Estimated by a model fitted to DFT

ML-estimated r²SCAN+rVV10 gives the Sc₂O₃(110)/Bi₄Si₃O₁₂(110) interface a work of separation of 1.35 J/m².
ML-estimated r²SCAN+rVV10 gives the TaO₂(110)/Ca₃SiO(110) interface (remark: this method failed a lab check: work of separation) a work of separation of 1.94 J/m².
ML-estimated r²SCAN+rVV10 gives Pm-3m TiIr3(111) on Pm-3m TaIr3(100) a work of separation of 5.95 J/m².
ML-estimated r²SCAN+rVV10 gives Pd(111) on a corundum-type In₂O₃(0001) substrate (remark: this method failed a lab check: a work of adhesion's change between two substrates) a work of separation of 1.44 J/m².